Surrogate-model predictions for real and hypothetical materials.

the GaNb/a-Al2O3 interface was studied in ML-r2SCAN meta-GGA (remark: a learned potential made the glass), where its unrelaxed work of separation equals 0.88 J/m².
AuHf on amorphous HfSiO4 was studied in ML-r2SCAN meta-GGA (remark: a learned potential made the glass), where its unrelaxed work of separation equals 2.06 J/m².